compound & theory & remark & electron barrier from the first layer into the second [eV] \\
\hline
junction between Sr0.5Ca0.5SnO3 and CaZrO3 (substrate: KTaO3(001)) & an ML model of a dielectric-dependent hybrid + SOC & this method failed a lab check & 1.79 \\
junction between KTa0.5Nb0.5O3 and SrZr0.25Sn0.75O3 (substrate: SrTiO3(001)) & an ML model of a dielectric-dependent hybrid + SOC & this method failed a lab check & 1.96 \\
junction between β-Al0.75Ga1.25O3 and β-Al0.5In0.5GaO3 (substrate: β-Al0.25Ga1.75O3(−201)) & an ML model of a dielectric-dependent hybrid + SOC & this method failed a lab check & -0.54 \\
junction between Sr0.5Pb0.5Hf0.25Sn0.75O3 and Sr0.5Ca0.5Zr0.75Ti0.25O3 (substrate: NdScO3(001)) & an ML model of a dielectric-dependent hybrid + SOC & this method failed a lab check & -0.29 \\
SrZrO3/Ca0.5Pb0.5SnO3 on SrHf0.25Ti0.75O3(001) & an ML model of a dielectric-dependent hybrid + SOC & this method failed a lab check & -1.25 \\
junction between BaTiO3 and Sr0.5Pb0.5Hf0.75Ti0.25O3 (substrate: Ba0.5Pb0.5Hf0.25Sn0.75O3(001)) & an ML model of a dielectric-dependent hybrid + SOC & this method failed a lab check & 1.02 \\
junction between β-Al0.5Ga1.5O3 and β-Al1.5In0.5O3 (substrate: β-Al1.25Ga0.75O3(−201)) & an ML model of a dielectric-dependent hybrid + SOC & this method failed a lab check & 0.53 \\
Ba0.5Pb0.5Hf0.25Sn0.75O3/KTaO3 on LaScO3(001) & an ML model of a dielectric-dependent hybrid + SOC & this method failed a lab check & -0.78 \\
junction between CaSnO3 and SrTi0.25Ge0.75O3 (substrate: BiAl0.75Ga0.25O3(001)) & an ML model of a dielectric-dependent hybrid + SOC & this method failed a lab check & -0.24 \\
junction between β-AlGaO3 and β-Ga2O3 (substrate: β-Al0.25Ga1.75O3(−201)) & an ML model of a dielectric-dependent hybrid + SOC & this method failed a lab check & -0.85 \\
junction between β-Ga2O3 and β-Al0.75In0.5Ga0.75O3 (substrate: β-Al1.25Ga0.75O3(010)) & an ML model of a dielectric-dependent hybrid + SOC & this method failed a lab check & -0.14 \\
junction between β-Al1.25Ga0.75O3 and β-Al0.5Ga1.5O3 (substrate: β-Ga2O3(001)) & an ML model of a dielectric-dependent hybrid + SOC & this method failed a lab check & -0.72 \\
junction between β-In0.5Ga1.5O3 and β-Al0.25In0.25Ga1.5O3 (substrate: β-Ga2O3(001)) & an ML model of a dielectric-dependent hybrid + SOC & this method failed a lab check & 0.35 \\
β-Al0.75In0.25GaO3/β-AlGaO3 on β-Al0.25Ga1.75O3(010) & an ML model of a dielectric-dependent hybrid + SOC & this method failed a lab check & 0.60 \\
junction between Ba0.5Pb0.5Hf0.25Sn0.75O3 and LaScO3 (substrate: Sr0.5Pb0.5Sn0.75Ti0.25O3(001)) & an ML model of a dielectric-dependent hybrid + SOC & this method failed a lab check & 1.86 \\
junction between K0.5Na0.5SbO3 and BaTiO3 (substrate: AgNbO3(001)) & an ML model of a dielectric-dependent hybrid + SOC & this method failed a lab check & 1.84 \\